- amorphous Ge14Sb10Se76: ML-r2SCAN with HSE06's shift (remark: a learned potential made the glass; this method failed a lab check) predicted Tauc band gap 1.57 eV
- amorphous Sb29Ag61Te10: ML-r2SCAN with HSE06's shift (remark: a learned potential made the glass; this method failed a lab check) predicted Tauc band gap 0.97 eV
- amorphous Bi25Sn31S44: ML-r2SCAN with HSE06's shift (remark: a learned potential made the glass; this method failed a lab check) predicted Tauc band gap 0.74 eV
- amorphous Ti57Nb31Zr7Ga5 oxide: ML-r2SCAN with HSE06's shift (remark: a learned potential made the glass; this method failed a lab check) predicted Tauc band gap 4.09 eV
- amorphous Hf78Lu22 oxide: ML-r2SCAN with HSE06's shift (remark: a learned potential made the glass; this method failed a lab check) predicted Tauc band gap 5.48 eV
- amorphous 31.6Al2O3–52.6HfO2–15.8MgO (mol%): ML-r2SCAN with HSE06's shift (remark: a learned potential made the glass; this method failed a lab check) predicted Tauc band gap 5.77 eV
- amorphous Al16Zr62S22: ML-r2SCAN with HSE06's shift (remark: a learned potential made the glass; this method failed a lab check) predicted Tauc band gap 2.87 eV
- amorphous 70SnO2–21ZrO2–9ZnO (mol%): ML-r2SCAN with HSE06's shift (remark: a learned potential made the glass; this method failed a lab check) predicted Tauc band gap 2.93 eV
- amorphous 55La2O3–45TiO2 (mol%): ML-r2SCAN with HSE06's shift (remark: a learned potential made the glass; this method failed a lab check) predicted Tauc band gap 4.69 eV
- amorphous Ge17Se32Te51: ML-r2SCAN with HSE06's shift (remark: a learned potential made the glass; this method failed a lab check) predicted Tauc band gap 0.88 eV
- amorphous 72.4Ta2O5–27.6TiO2 (mol%): ML-r2SCAN with HSE06's shift (remark: a learned potential made the glass; this method failed a lab check) predicted Tauc band gap 4.47 eV
- amorphous Na27Si24S49: ML-r2SCAN with HSE06's shift (remark: a learned potential made the glass; this method failed a lab check) predicted Tauc band gap 3.34 eV
- amorphous B50Si26Al18La6 oxide: ML-r2SCAN with HSE06's shift (remark: a learned potential made the glass; this method failed a lab check) predicted Tauc band gap 6.94 eV
- amorphous Ge24Co45Te31: ML-r2SCAN with HSE06's shift (remark: a learned potential made the glass; this method failed a lab check) predicted Tauc band gap 1.77 eV
- amorphous Sb21As7S48Se24: ML-r2SCAN with HSE06's shift (remark: a learned potential made the glass; this method failed a lab check) predicted Tauc band gap 1.56 eV
- amorphous Pb16Sb61Ta23: ML-r2SCAN with HSE06's shift (remark: a learned potential made the glass; this method failed a lab check) predicted Tauc band gap 1.06 eV
- amorphous As7Ge3Te78Se12: ML-r2SCAN with HSE06's shift (remark: a learned potential made the glass; this method failed a lab check) predicted Tauc band gap 0.58 eV
- amorphous 58.2SiO2–27.7Nb2O5–14.2Ta2O5 (mol%): ML-r2SCAN with HSE06's shift (remark: a learned potential made the glass; this method failed a lab check) predicted Tauc band gap 4.53 eV
- amorphous 83SiO2–12.3P2O5–4.7La2O3 (mol%): ML-r2SCAN with HSE06's shift (remark: a learned potential made the glass; this method failed a lab check) predicted Tauc band gap 6.88 eV
- amorphous 44ZrO2–19Sc2O3–36.9SiO2 (mol%): ML-r2SCAN with HSE06's shift (remark: a learned potential made the glass; this method failed a lab check) predicted Tauc band gap 5.48 eV
- amorphous Y57Pd34Ni9 oxide: ML-r2SCAN with HSE06's shift (remark: a learned potential made the glass; this method failed a lab check) predicted Tauc band gap 3.54 eV
- amorphous Ge36Te52Se12: ML-r2SCAN with HSE06's shift (remark: a learned potential made the glass; this method failed a lab check) predicted Tauc band gap 0.55 eV
- amorphous 49.3In2O3–26.9WO3–23.9GeO2 (mol%): ML-r2SCAN with HSE06's shift (remark: a learned potential made the glass; this method failed a lab check) predicted Tauc band gap 3.38 eV
- amorphous Si86Y14 oxynitride with 40% N: ML-r2SCAN with HSE06's shift (remark: a learned potential made the glass; this method failed a lab check) predicted Tauc band gap 4.96 eV